{"compound": "bilayer NiBr2", "method": "ML-r2SCAN+rVV10", "remark": "this method failed a lab check", "W_sep [J/m²]": 0.220}
{"compound": "NiS (2L)", "method": "ML-r2SCAN+rVV10", "remark": "this method failed a lab check", "W_sep [J/m²]": 0.454}
{"compound": "bilayer TiVS4", "method": "ML-r2SCAN+rVV10", "remark": "this method failed a lab check", "W_sep [J/m²]": 0.344}
{"compound": "bilayer Ta2AgF12", "method": "ML-r2SCAN+rVV10", "remark": "this method failed a lab check", "W_sep [J/m²]": 0.259}
{"compound": "LuBiTe₃ (2L)", "method": "ML-r2SCAN+rVV10", "remark": "this method failed a lab check", "W_sep [J/m²]": 0.283}
{"compound": "SnAc₂Te₄ (2L)", "method": "ML-r2SCAN+rVV10", "remark": "this method failed a lab check", "W_sep [J/m²]": 0.285}
{"compound": "2L-S (group 64)", "method": "ML-r2SCAN+rVV10", "remark": "this method failed a lab check", "W_sep [J/m²]": 0.266}
{"compound": "bilayer CaB2N2H10", "method": "ML-r2SCAN+rVV10", "remark": "this method failed a lab check", "W_sep [J/m²]": 0.277}
{"compound": "CuSeO₃(H₂O) (2L)", "method": "ML-r2SCAN+rVV10", "remark": "this method failed a lab check", "W_sep [J/m²]": 0.386}
{"compound": "bilayer Sb2SeS2", "method": "ML-r2SCAN+rVV10", "remark": "this method failed a lab check", "W_sep [J/m²]": 0.287}
{"compound": "EuAs₂Se₄ (2L)", "method": "ML-r2SCAN+rVV10", "remark": "this method failed a lab check", "W_sep [J/m²]": 0.327}
{"compound": "AlGeSe₃ (2L)", "method": "ML-r2SCAN+rVV10", "remark": "this method failed a lab check", "W_sep [J/m²]": 0.249}
{"compound": "CeTe₂Se (2L)", "method": "ML-r2SCAN+rVV10", "remark": "this method failed a lab check", "W_sep [J/m²]": 0.384}
{"compound": "SnF₄ (2L)", "method": "ML-r2SCAN+rVV10", "remark": "this method failed a lab check", "W_sep [J/m²]": 0.472}
{"compound": "AgS (2L)", "method": "ML-r2SCAN+rVV10", "remark": "this method failed a lab check", "W_sep [J/m²]": 0.379}
{"compound": "bilayer PdAl2S4", "method": "ML-r2SCAN+rVV10", "remark": "this method failed a lab check", "W_sep [J/m²]": 0.310}
{"compound": "bilayer KF(H2O)2", "method": "ML-r2SCAN+rVV10", "remark": "this method failed a lab check", "W_sep [J/m²]": 0.563}
{"compound": "BiS₂O₅(OH) (2L)", "method": "ML-r2SCAN+rVV10", "remark": "this method failed a lab check", "W_sep [J/m²]": 0.319}
{"compound": "bilayer PtSeO3", "method": "ML-r2SCAN+rVV10", "remark": "this method failed a lab check", "W_sep [J/m²]": 0.419}
{"compound": "bilayer PdSeS", "method": "ML-r2SCAN+rVV10", "remark": "this method failed a lab check", "W_sep [J/m²]": 0.413}
{"compound": "two-layer LuCl₃ (bulk space group 12)", "method": "ML-r2SCAN+rVV10", "remark": "this method failed a lab check", "W_sep [J/m²]": 0.169}
{"compound": "V₂S₂O₇H₂ (2L)", "method": "ML-r2SCAN+rVV10", "remark": "this method failed a lab check", "W_sep [J/m²]": 0.496}
{"compound": "LiInI₄ (2L)", "method": "ML-r2SCAN+rVV10", "remark": "this method failed a lab check", "W_sep [J/m²]": 0.180}
{"compound": "bilayer WCu2S4", "method": "ML-r2SCAN+rVV10", "remark": "this method failed a lab check", "W_sep [J/m²]": 0.277}